Properties predicted by machine learning for real and hypothetical materials (not simulated directly)

We ran ML-r²SCAN on BeBPSO₈(111̄) surface (P2) and found that its surface energy γ is 0.55 J/m2.

We ran ML-r2SCAN+U on FrFePO₄·6H₂O(010) surface (Imm2) and found that its surface energy γ is 0.30 J/m2.

When Mo13Rh3 (Amm2) is calculated with ML-r²SCAN, the plasma energy ħω_p is 4.51 eV.

We ran ML-r²SCAN on the point defect v(N)[0] in Mg₃Ti₄N₂ (P6₃/mmc) (at the N-rich extreme) and found that its energy of formation is 4.46 eV.